compound, functional, remark, estimated Tauc gap [eV]
melt-quenched amorphous P29Te35Se36 (at.%), ML-r²SCAN with HSE06's shift, a learned potential made the glass; this method failed a lab check, 0.93
melt-quenched amorphous (B2O3)0.77(Al2O3)0.23, ML-r²SCAN with HSE06's shift, a learned potential made the glass; this method failed a lab check, 7.40
amorphous Si47Ge17Se36, ML-r²SCAN with HSE06's shift, a learned potential made the glass; this method failed a lab check, 1.31
melt-quenched amorphous La0.79Ga0.21O1.091N0.273, ML-r²SCAN with HSE06's shift, a learned potential made the glass; this method failed a lab check, 3.23
melt-quenched amorphous Sb27Te29Se44 (at.%), ML-r²SCAN with HSE06's shift, a learned potential made the glass; this method failed a lab check, 0.84
amorphous Al59La25Ta16 oxide, ML-r²SCAN with HSE06's shift, a learned potential made the glass; this method failed a lab check, 5.40
amorphous Al48Nb30Hf17B5 oxynitride with 6% N, ML-r²SCAN with HSE06's shift, a learned potential made the glass; this method failed a lab check, 4.11
melt-quenched amorphous (In2O3)0.724(WO3)0.155(SnO2)0.121, ML-r²SCAN with HSE06's shift, a learned potential made the glass; this method failed a lab check, 2.66
melt-quenched amorphous La38Sn34Te28 (at.%), ML-r²SCAN with HSE06's shift, a learned potential made the glass; this method failed a lab check, 1.49
melt-quenched amorphous (Nb2O5)0.324(SiO2)0.497(HfO2)0.124(Y2O3)0.055, ML-r²SCAN with HSE06's shift, a learned potential made the glass; this method failed a lab check, 4.49
melt-quenched amorphous W29Se71 (at.%), ML-r²SCAN with HSE06's shift, a learned potential made the glass; this method failed a lab check, 1.84
melt-quenched amorphous Hf0.52Al0.27Zr0.21O1.156N0.472, ML-r²SCAN with HSE06's shift, a learned potential made the glass; this method failed a lab check, 3.71
melt-quenched amorphous (SiO2)0.614(La2O3)0.136(BaO)0.25, ML-r²SCAN with HSE06's shift, a learned potential made the glass; this method failed a lab check, 6.27
melt-quenched amorphous Si0.74Al0.22Zr0.04O0.499N0.927, ML-r²SCAN with HSE06's shift, a learned potential made the glass; this method failed a lab check, 4.00
amorphous W65Si35 oxynitride with 10% N, ML-r²SCAN with HSE06's shift, a learned potential made the glass; this method failed a lab check, 3.82
melt-quenched amorphous (Ta2O5)0.462(TiO2)0.291(Al2O3)0.128(Bi2O3)0.12, ML-r²SCAN with HSE06's shift, a learned potential made the glass; this method failed a lab check, 4.30